crystal	space group	method	remark	result
Fm-3m Pt(111) on P2/c ScTaO4(110), fit 2	-	ML-r2SCAN+rVV10 with HSE06 band edges	this method failed a lab check	p-type Schottky barrier 3.1 eV
PuSn5Sb5As	P4/mmm	ML-r2SCAN+rVV10	-	spin polarisation of the current -12 %